{"compound": "Zr₁₂Fe₆Bi", "space_group": "Im3̄, cubic", "system": "one iron and one zirconium atom with their lattice sites swapped, charge: 0", "method": "ML-r2SCAN", "close anti-site pair energy [eV]": 1.82}
{"compound": "MgHg₃S₄", "space_group": "P4̄3m, cubic", "system": "one magnesium and one mercury atom with their lattice sites swapped, charge: 0", "method": "ML-r2SCAN", "close anti-site pair energy [eV]": -0.04}
{"compound": "Ca₂Mg₁₆Ag", "space_group": "R3m, rhombohedral", "system": "one silver and one magnesium atom with their lattice sites swapped, charge: 0", "method": "ML-r2SCAN", "close anti-site pair energy [eV]": -0.22}
{"compound": "Mo5Ga22", "space_group": "Fdd2", "system": "Ga and Mo on each other's sites, charge: 0", "method": "ML-r2SCAN", "close anti-site pair energy [eV]": 2.05}
{"compound": "Ba4La2RuAsO12", "space_group": "C2/m", "system": "Ru and As on each other's sites, charge: 0", "method": "ML-r2SCAN", "close anti-site pair energy [eV]": -0.13}
{"compound": "V₂ReCo", "space_group": "Fm3̄m, cubic", "system": "one vanadium and one rhenium atom with their lattice sites swapped, charge: 0", "method": "ML-r2SCAN", "close anti-site pair energy [eV]": 0.23}
{"compound": "Ra₂SiO₅", "space_group": "Fddd, orthorhombic", "system": "one silicon and one radium atom with their lattice sites swapped, charge: 0", "method": "ML-r2SCAN+U", "close anti-site pair energy [eV]": 6.80}
{"compound": "Sc₆CO₃N₂", "space_group": "C2/m, monoclinic", "system": "one carbon and one nitrogen atom with their lattice sites swapped, charge: 0", "method": "ML-r2SCAN", "close anti-site pair energy [eV]": -0.02}
{"compound": "NbCoB", "space_group": "Pnma, orthorhombic", "system": "one cobalt and one niobium atom with their lattice sites swapped, charge: 0", "method": "ML-r2SCAN", "close anti-site pair energy [eV]": 2.98}
{"compound": "Sc4TeSb3", "space_group": "I4/mmm", "system": "Te and Sb on each other's sites, charge: 0", "method": "ML-r2SCAN+rVV10", "close anti-site pair energy [eV]": -0.01}
{"compound": "Bi₂SnO₅", "space_group": "Cmc2₁, orthorhombic", "system": "one bismuth and one tin atom with their lattice sites swapped, charge: 0", "method": "ML-r2SCAN", "close anti-site pair energy [eV]": 1.26}
{"compound": "Nd3Se4", "space_group": "I-43d", "system": "Nd and Se on each other's sites, charge: 0", "method": "ML-r2SCAN+rVV10", "close anti-site pair energy [eV]": 6.13}
{"compound": "lead molybdate", "space_group": "I4₁md, tetragonal", "system": "one molybdenum and one lead atom with their lattice sites swapped, charge: 0", "method": "ML-r2SCAN", "close anti-site pair energy [eV]": 2.27}
{"compound": "Zr₃TiSe₈", "space_group": "I4̄2m, tetragonal", "system": "one titanium and one zirconium atom with their lattice sites swapped, charge: 0", "method": "ML-r2SCAN", "close anti-site pair energy [eV]": 0.01}
{"compound": "SrEuBiO4", "space_group": "R3m", "system": "Sr and Bi on each other's sites, charge: 0", "method": "ML-r2SCAN+rVV10", "close anti-site pair energy [eV]": 0.49}
{"compound": "V₂CoRh₅", "space_group": "I4/mmm, tetragonal", "system": "one cobalt and one rhodium atom with their lattice sites swapped, charge: 0", "method": "ML-r2SCAN", "close anti-site pair energy [eV]": -0.03}
{"compound": "Y₂VCdW₇", "space_group": "I4/mmm, tetragonal", "system": "one vanadium and one tungsten atom with their lattice sites swapped, charge: 0", "method": "ML-r2SCAN", "close anti-site pair energy [eV]": -0.25}
{"compound": "Zr₅AlPb₂", "space_group": "I4/mcm, tetragonal", "system": "one aluminum and one lead atom with their lattice sites swapped, charge: 0", "method": "ML-r2SCAN", "close anti-site pair energy [eV]": 0.59}
{"compound": "Y₃Sc₁₃B₂", "space_group": "P6/mmm, hexagonal", "system": "one boron and one scandium atom with their lattice sites swapped, charge: 0", "method": "ML-r2SCAN", "close anti-site pair energy [eV]": 3.02}
{"compound": "Na₂MnGeS₄", "space_group": "I4̄, tetragonal", "system": "one sodium and one germanium atom with their lattice sites swapped, charge: 0", "method": "ML-r2SCAN", "close anti-site pair energy [eV]": 2.94}
{"compound": "LaZrZn12Au4", "space_group": "P6mm", "system": "Au and Zn on each other's sites, charge: 0", "method": "ML-r2SCAN", "close anti-site pair energy [eV]": -0.07}
{"compound": "La₃Rh₇Al₂", "space_group": "R3̄m, rhombohedral", "system": "one rhodium and one aluminum atom with their lattice sites swapped, charge: 0", "method": "ML-r2SCAN", "close anti-site pair energy [eV]": 1.40}
{"compound": "Hf₃Pt₄", "space_group": "R3̄, rhombohedral", "system": "one platinum and one hafnium atom with their lattice sites swapped, charge: 0", "method": "ML-r2SCAN", "close anti-site pair energy [eV]": 2.25}
{"compound": "InSn₃Se₄", "space_group": "Pm3̄m, cubic", "system": "one indium and one tin atom with their lattice sites swapped, charge: 0", "method": "ML-r2SCAN+rVV10", "close anti-site pair energy [eV]": -0.10}
{"compound": "BaNb₂O₄", "space_group": "Pbcm, orthorhombic", "system": "one barium and one niobium atom with their lattice sites swapped, charge: 0", "method": "ML-r2SCAN", "close anti-site pair energy [eV]": 8.46}
{"compound": "Ba₃LaDySn₃Pb", "space_group": "P6₃mc, hexagonal", "system": "one lanthanum and one lead atom with their lattice sites swapped, charge: 0", "method": "ML-r2SCAN", "close anti-site pair energy [eV]": 2.28}
{"compound": "Be₂Si₄As₃P", "space_group": "P6̄2m, hexagonal", "system": "one silicon and one arsenic atom with their lattice sites swapped, charge: 0", "method": "ML-r2SCAN", "close anti-site pair energy [eV]": 0.50}
{"compound": "NaSrP3O9", "space_group": "P-1", "system": "Sr and Na on each other's sites, charge: 0", "method": "ML-r2SCAN", "close anti-site pair energy [eV]": 0.68}
{"compound": "lutetium monogermanide", "space_group": "Cmcm, orthorhombic", "system": "one germanium and one lutetium atom with their lattice sites swapped, charge: 0", "method": "ML-r2SCAN", "close anti-site pair energy [eV]": 5.51}
{"compound": "WMo3S8", "space_group": "P-6m2", "system": "Mo and W on each other's sites, charge: 0", "method": "ML-r2SCAN+rVV10", "close anti-site pair energy [eV]": -0.09}
{"compound": "CeTaGe", "space_group": "Pmmn, orthorhombic", "system": "one germanium and one tantalum atom with their lattice sites swapped, charge: 0", "method": "ML-r2SCAN", "close anti-site pair energy [eV]": 2.15}
{"compound": "Zn5MoBi2", "space_group": "I4/mmm", "system": "Mo and Zn on each other's sites, charge: 0", "method": "ML-r2SCAN", "close anti-site pair energy [eV]": 1.80}